{"formula": "trigonal Li2 Na1 Sb2 Y1", "sg": "#164", "case": "(10-10) surface", "xc": "ML-r²SCAN+rVV10", "surface energy σ [J/m2]": 0.8}
{"formula": "Rh (elemental rhodium)", "case": "Cu as a dilute alloying solute", "xc": "ML-DFT-r2SCAN", "ΔH_sol (elemental solute reference) [eV]": 0.3}